Rough figures, taken from calculations and perturbed at random

approximate HSE06 run on AlN (aluminum nitride), C incorporated on the N sublattice adjacent to Ti incorporated on the Al sublattice (C_N–Ti_Al) finished: binding energy (positive if they attract) (between neutral defects) = 3.5 eV
approximate HSE06 run on 4H-SiC, B incorporated on the C sublattice adjacent to N incorporated on the C sublattice (B_C–N_C) finished: transition level above valence band (+1/0) = 0.65 eV
approximate HSE06 run on monoclinic HfO2 (space group P21/c), Sn on Hf's site next to Ti on Hf's site finished: binding energy (positive if they attract) (Sn_Hf(-2) + Ti_Hf(-1) → Sn_Hf–Ti_Hf(-3)) = -0.04 eV
approximate HSE06 run on diamond cubic Si (space group Fd-3m), Al on Si's site next to interstitial Si (remark: Al_Si–Si_i(+1) has rearranged away from the named sites) finished: binding energy (positive if they attract) (between neutral defects) = 1.8 eV
approximate HSE06 run on zinc-blende CdTe (space group F-43m), P on Te's site next to P on Te's site (remark: the host may rearrange around P_Te(+1)) finished: binding energy (positive if they attract) (Fermi level at the valence band's top) = 1.38 eV
approximate HSE06 run on corundum Al2O3, W diffusing interstitially, doubly positive, unpaired electrons: 2 (remark: 1 of the search's elastic bands or relaxations gave no result, which could hide a lower path) finished: migration barrier (along [0 0 1]) = 3.88 eV
approximate HSE06 run on beta-Ga2O3 (space group C2/m), C incorporated on the O sublattice adjacent to C incorporated on the O sublattice (C_O–C_O) finished: binding energy (positive if they attract) (C_O(-1) + C_O(-1) → C_O–C_O(-2)) = 3.22 eV
approximate HSE06 run on HfZrO4 (space group Pc), La on Hf's site next to Mg on Hf's site, an ordered alloy (remark: the host may rearrange around La_Hf–Mg_Hf(+2); the host may rearrange around La_Hf(+1); the host may rearrange around Mg_Hf(+1); a lower state of Mg_Hf(+1) may be missing) finished: binding energy (positive if they attract) (La_Hf(+1) + Mg_Hf(+1) → La_Hf–Mg_Hf(+2)) = 0.58 eV